Estimated by a model fitted to DFT

Formula	Case	Theory	Remark	Transition level above valence band (+5/+3) [eV]
tetragonal GeO₂	S_O–Cl_O	estimated HSE	shallow levels aren't counted	0.27